Values estimated by a neural network for real and hypothetical materials (not calculations):

Crystal	Symmetry	Theory	Predicted band gap [eV]
cubic Y6PtP2S3	I-43m, No. 217	ML-vdW-DF-cx	0.00
La12In7GaIr4	Cmmm	ML-DFT-r2SCAN	0.00